Machine-learning estimates, not calculations

Crystal & Functional & Remark & Result \\
\hline
Sc (0001)/InTaO₄ (010) & estimated r2SCAN+rVV10 & this method failed a lab check: a work of adhesion's change between two substrates & interfacial cleavage energy 3.44 J m-2 \\
rhombohedral Cs₂O (101̄4)/tetragonal Ba₂CaWO₆ (110) interface & estimated r2SCAN+rVV10 & - & work of separation (WoS) 1.62 J m-2 \\
P6422 TaSi2(0001) on P4/mmm NbIr(101) & estimated r2SCAN+rVV10 & - & work of separation (WoS) 4.97 J m-2 \\
cubic Fe (110)/orthorhombic K₂SO₄ (100) interface & estimated r2SCAN+rVV10 & this method failed a lab check: work of separation & work of separation (WoS) 0.27 J m-2 \\
cubic YIr₂ (100)/orthorhombic LaBO₃ (100) interface & estimated r2SCAN+rVV10 & this method failed a lab check: work of separation & work of separation (WoS) 1.38 J m-2 \\
hexagonal AuSn (101̄1)/tetragonal TeO₂ (101) interface & estimated r2SCAN+rVV10 & this method failed a lab check: work of separation & work of separation (WoS) 0.63 J m-2 \\
Fm-3m Au(100) on Fm-3m Co2FeGa(100) & estimated r2SCAN+rVV10 & - & work of separation (WoS) 3.6 J m-2 \\
SiO₂ (100) (I4̄2d)/α-NaFeO2-type KBiS₂ (101̄4) interface & estimated r2SCAN+rVV10 & - & work of separation (WoS) 1.06 J m-2 \\
trigonal MgBe₂N₂ (0001)/orthorhombic InI (010) interface & estimated r2SCAN+rVV10 & - & work of separation (WoS) 0.3 J m-2 \\
cubic ZnTe (110)/cubic pyrochlore Ca₂Ta₂O₇ (110) interface & estimated r2SCAN+rVV10 & - & work of separation (WoS) 0.35 J m-2 \\
1:2 ordered perovskite Ba₃MgNb₂O₉ (011̄1)/cubic BaO (100) interface & estimated r2SCAN+rVV10 & - & work of separation (WoS) 2.7 J m-2 \\
P-6m2 ZrTe(11-20) on Immm LiC(101) & estimated r2SCAN+rVV10 & this method failed a lab check: work of separation & work of separation (WoS) 0.79 J m-2 \\
hexagonal WC (112̄0)/face-centered cubic Rh (110) interface & estimated r2SCAN+rVV10 & - & work of separation (WoS) 4.81 J m-2 \\
cubic CoSi₂ (111)/monoclinic TaSb₂ (101̄) interface & estimated r2SCAN+rVV10 & - & work of separation (WoS) 1.46 J m-2 \\
D03 LaMg₃ (110)/hexagonal TaB₂ (101̄2) interface & estimated r2SCAN+rVV10 & - & work of separation (WoS) 2.88 J m-2 \\
Fm-3m LiCl(100) on P4mm BaTiO3(100) & estimated r2SCAN+rVV10 & - & work of separation (WoS) 0.5 J m-2 \\